Calculated results with some random noise added

formula; space group; case; theory; remark; result
InP; -; Siᵢ diffusion, doubly positive; approximate DFT-r2SCAN; -; 3D migration barrier 1.4 eV
zinc-blende SiGe; -; germanium-site boron next to a germanium monovacancy, atomically ordered alloy; approximate DFT-HSE06; "B_Ge–v_Ge(+1) can rearrange into a lower defect; B_Ge–v_Ge(0) can rearrange into a lower defect; at or just beyond a band edge in HSE06"; E(0/1+) - E_VBM -0.46 eV
InGaZnO4; P2/m; Al on Ga's site next to Sn on Ga's site, an ordered alloy; approximate DFT-HSE06; -; pair binding energy for (Al_Ga-Sn_Ga)• formed from Al_Ga× + Sn_Ga• (energy cost of separating the pair) -0.03 eV
zinc-blende ZnS; -; Mgᵢ diffusion, doubly positive; approximate DFT-r2SCAN; -; 3D migration barrier 0.21 eV
ZnTe; F-43m; N on Te's site next to a vacancy of Te; approximate DFT-HSE06; "N_Te–v_Te can rearrange into a lower defect; v_Te can rearrange into a lower defect"; pair binding energy for Fermi level at the valence band maximum (energy cost of separating the pair) 1.05 eV
GaN; -; nitrogen-site fluorine next to nitrogen-site sulfur; approximate DFT-HSE06; -; pair binding energy for (F_N-S_N)• formed from F_N× + S_N• (energy cost of separating the pair) 0.89 eV
alpha-quartz SiO₂; P3₂21, trigonal; silicon-site germanium next to silicon-site germanium; approximate DFT-HSE06; -; pair binding energy for neutral defects (energy cost of separating the pair) 0.41 eV
anatase TiO₂; -; titanium-site magnesium next to interstitial hydrogen; approximate DFT-HSE06; "the host may rearrange around Mg_Ti–H_i(+2); the host may rearrange around Mg_Ti(+1)"; pair binding energy for (Mg_Ti-Hᵢ)•• formed from Mg_Ti• + Hᵢ• (energy cost of separating the pair) -0.38 eV
GaAs; -; gallium monovacancy next to interstitial hydrogen; approximate DFT-HSE06; v_Ga–H_i can rearrange into a lower defect; E(2−/1−) - E_VBM 0.39 eV
zinc-blende CdTe; F-43m; Ag on Cd's site next to Na on Cd's site; approximate DFT-HSE06; -; pair binding energy for (Ag_Cd-Na_Cd)× formed from Ag_Cd× + Na_Cd′ + h⁺ (energy cost of separating the pair) 0.96 eV
MgO; -; oxygen-site nitrogen next to magnesium-site sodium; approximate DFT-HSE06; -; pair binding energy for (N_O-Na_Mg)× formed from N_O• + Na_Mg′ (energy cost of separating the pair) 0.79 eV
GaP; -; phosphorus-site oxygen next to a phosphorus monovacancy; approximate DFT-HSE06; "O_P–v_P(-1) can rearrange into a lower defect; the host may rearrange around O_P–v_P(-1); O_P–v_P(-2) can rearrange into a lower defect; O_P–v_P can rearrange into a lower defect"; E(2−/1−) - E_VBM 2.51 eV
bixbyite Y₂O₃; -; yttrium-site hafnium next to yttrium-site hafnium; approximate DFT-HSE06; -; pair binding energy for (Hf_Y-Hf_Y)′ formed from Hf_Y′ + Hf_Y× (energy cost of separating the pair) -0.15 eV
Si; -; interstitial carbon next to interstitial carbon; approximate DFT-HSE06; -; E_CBM - E(1−/0) 0.23 eV
hafnon (HfSiO₄); -; hafnium-site lanthanum next to oxygen-site nitrogen; approximate DFT-HSE06; "La_Hf–N_O(+1) has rearranged away from the named sites; the host may rearrange around La_Hf–N_O(+1)"; pair binding energy for (La_Hf-N_O)• formed from La_Hf′ + N_O•• (energy cost of separating the pair) 0.62 eV
theta-Al₂O₃; -; aluminum monovacancy next to interstitial hydrogen; approximate DFT-HSE06; "v_Al–H_i(-4) may not be converged; v_Al(-3) may not be converged"; pair binding energy for (V_Al-Hᵢ)′′′′ formed from V_Al′′′ + Hᵢ′ (energy cost of separating the pair) -0.63 eV